These calculated values have been blurred a little, so none is exact

formula; symmetry; system; theory; remark; result
β-gallium oxide; -; interstitial cobalt (Co_i) diffusion, q = +1, unpaired electrons: 2; approximate r2SCAN meta-GGA; -; migration energy along [0 1 0] 0.07 eV
4H-silicon carbide; -; pair made of an aluminum substitutional on silicon and a nitrogen substitutional on carbon (Al_Si–N_C); approximate HSE06 hybrid DFT; -; binding energy for Fermi level at the valence band maximum (positive means attraction) 0.38 eV
monoclinic hafnium oxide; -; pair made of a barium substitutional on hafnium and a lutetium substitutional on hafnium (Ba_Hf–Lu_Hf); approximate HSE06 hybrid DFT; -; binding energy for Fermi level in the middle of the gap (positive means attraction) -0.16 eV
α-Al2O3; R-3c; Hf on Al's site next to N on O's site; approximate HSE06 hybrid DFT; -; binding energy for Hf_Al• + N_O• ⇌ (Hf_Al-N_O)•• (positive means attraction) 0.01 eV
wurtzite aluminum nitride; -; pair made of a beryllium substitutional on aluminum and an yttrium substitutional on aluminum (Be_Al–Y_Al); approximate HSE06 hybrid DFT; the host may rearrange around Be_Al–Y_Al(+1); binding energy for Fermi level at the valence band maximum (positive means attraction) 0.41 eV
monoclinic zirconia; -; pair made of a calcium substitutional on zirconium and a hydrogen interstitial (Ca_Zr–H_i); approximate HSE06 hybrid DFT; -; binding energy for Ca_Zr′′ + H_i• ⇌ (Ca_Zr-H_i)′ (positive means attraction) 0.47 eV
wurtzite gallium nitride; -; pair made of a carbon substitutional on nitrogen and a silicon substitutional on gallium (C_N–Si_Ga); approximate HSE06 hybrid DFT; -; (+1/0) level relative to the valence band maximum 0.5 eV
zinc blende gallium arsenide; No. 216; pair made of a copper substitutional on gallium and a tin substitutional on gallium (Cu_Ga–Sn_Ga); approximate HSE06 hybrid DFT; -; binding energy for neutral pair from neutral constituents (positive means attraction) 1.83 eV
rutile germanium dioxide; -; interstitial silicon (Si_i) diffusion, q = +2; approximate r2SCAN meta-GGA; At the lowest form or the saddle a carrier is only weakly bound, and spreads over much of the supercell; migration energy along [0 0 1] 2.23 eV
HZO; No. 7; pair made of a silicon substitutional on hafnium and a vacant zirconium site (Si_Hf–Va_Zr), an ordered alloy; approximate HSE06 hybrid DFT; "Si_Hf–v_Zr(-4) may not be converged; Si_Hf–v_Zr can rearrange into a lower defect; some electrons of Si_Hf(-2) may be the host's own; v_Zr can rearrange into a lower defect"; binding energy for Fermi level at the conduction band minimum (positive means attraction) 0.7 eV
rock salt magnesium oxide; -; interstitial germanium (Ge_i) diffusion, q = +2; approximate r2SCAN meta-GGA; -; barrier to long-range migration in three dimensions 1.57 eV